Predictions of a model fitted to DFT for known or invented materials (not calculations):

| crystal | symmetry | functional | highest plasma frequency [eV] |
|---|---|---|---|
| Fe2 Sn1 | No. 166 | ML-r²SCAN | 4.89 |
| Al5 Co1 Fe4 | No. 83 | ML-r²SCAN | 2.71 |
| N2 Nb1 Sc2 Ta2 Ti1 | No. 115 | ML-r²SCAN | 3.99 |
| Ga1 P2 Sc6 | No. 189 | ML-r²SCAN | 2.60 |
| B2 Co2 Ga1 Ge1 Mn2 | No. 12 | ML-r²SCAN | 3.09 |
| Cu16 Ga5 Na1 Sn2 | No. 44 | ML-r²SCAN | 5.13 |
| Ca1 Ru2 Sb3 | No. 63 | ML-r²SCAN | 3.36 |
| SrPd5Ga2 | Immm | ML-r²SCAN | 4.96 |